Machine-learning estimates, not calculations

ML-r²SCAN+rVV10 predicts that the P63mc ZnO(11-20)/Cmc21 Rb2S3(010) interface has a work of separation of 0.8 J/m^2.

ML-r²SCAN+rVV10 predicts that the P6/mmm LaGa2(10-11)/I-42m Cu2HgSiTe4(110) interface (remark: this method failed a lab check: work of separation) has a work of separation of 1.38 J/m^2.

ML-r²SCAN+rVV10 predicts that Sr(001) on MgF2(110) (rutile structure) (remark: this method failed a lab check: a work of adhesion's change between two substrates) has a work of separation of 0.49 J/m^2.

ML-r²SCAN+rVV10 gives the F-43m TiNiSn(110)/F-43m CdSe(110) interface a work of separation of 1.86 J/m^2.

ML-r²SCAN+rVV10 predicts that the P4/nmm CaHBr(001)/Cmc21 Y3GaO6(110) interface has a work of separation of 0.29 J/m^2.

ML-r²SCAN+rVV10 predicts that Pnma SrNbO3(100) on C2/m Nb2Se(100) has a work of separation of 1.64 J/m^2.

ML-r²SCAN+rVV10 gives Pmmn Ag3Sn(100) on Pnma LaYO3(110) (remark: this method failed a lab check: work of separation) a work of separation of 0.85 J/m^2.

ML-r²SCAN+rVV10 gives the I4/mcm Nb5Si3(110)/Fm-3m GeTe(110) interface (remark: this method failed a lab check: work of separation) a work of separation of 2.51 J/m^2.

ML-r²SCAN+rVV10 gives the Pnma TiSi(210)/R-3m B(01-12) interface (remark: this method failed a lab check: work of separation) a work of separation of 3.43 J/m^2.

ML-r²SCAN+rVV10 gives the I4/mmm MoSi2(001)/P4mm BaTiO3(100) interface (remark: this method failed a lab check: work of separation) a work of separation of 1.65 J/m^2.

ML-r²SCAN+rVV10 predicts that P63/mmc PdTe(10-10) on Cmcm LaRh(010) has a work of separation of 2.13 J/m^2.

ML-r²SCAN+rVV10 gives Os(0001) on an In2O3(01−12) (corundum type) substrate (remark: this method failed a lab check: a work of adhesion's change between two substrates) a work of separation of 2.05 J/m^2.